These calculated values have been blurred a little, so none is exact.

Estimated unrelaxed work of adhesion for monolayer MoSSe (Se side down) on Ni(100) (approximate r2SCAN+rVV10): about 1.10 J m-2.
For 1L-MoS2 contacted by Cd(0001), the unrelaxed work of adhesion expected from approximate r2SCAN+rVV10 is about 0.7 J m-2.
Checked the approximate DFT (r2SCAN) unrelaxed W_sep for Re3Ti/a-HfO2 (remark: a learned potential made the glass) and got 4.1 J m-2.
For the unrelaxed W_sep of crystalline Cr3V/a-ZrO2, interfacial oxygen 7 nm⁻² (remark: a learned potential made the glass), approximate DFT (r2SCAN) yields about 3.6 J m-2.
According to approximate r2SCAN+rVV10, the unrelaxed work of adhesion for 1L-TiS3 contacted by RuAl(110) (remark: the sheet didn't stay whole) equals about 2.35 J m-2.
The table lists the approximate DFT (r2SCAN) unrelaxed W_sep for crystalline IrNi on amorphous HfO2 with 2 O/nm² between them (remark: a learned potential made the glass) as 1.33 J m-2.
Modelling 1L-h-BN contacted by Hf(0001) with approximate r2SCAN+rVV10, one finds that the unrelaxed work of adhesion is 2.17 J m-2.
For 1L-h-BN contacted by VTe2, the unrelaxed work of adhesion at the approximate r2SCAN+rVV10 level of theory is 0.03 J m-2.
The unrelaxed W_sep for largely disordered TlW/a-HfSiO4, interfacial oxygen 2 nm⁻² (remark: a learned potential made the glass), according to approximate DFT (r2SCAN), is about 1.31 J m-2.
Evaluating the unrelaxed W_sep for largely disordered Lu/a-HfO2, interfacial oxygen 4.5 nm⁻² (remark: a learned potential made the glass) with approximate DFT (r2SCAN) gives about 4.70 J m-2.
The unrelaxed W_sep that approximate DFT (r2SCAN) assigns to Pt3Sn/a-SiO2 (remark: a learned potential made the glass) is about 0.02 J m-2.
The approximate DFT (r2SCAN) number for the unrelaxed W_sep of V3Ni/a-SiO2 (remark: a learned potential made the glass) is about 1.3 J m-2.
Here the unrelaxed work of adhesion for 1L-GaS contacted by PtTe is given by approximate r2SCAN+rVV10 as about 0.04 J m-2.
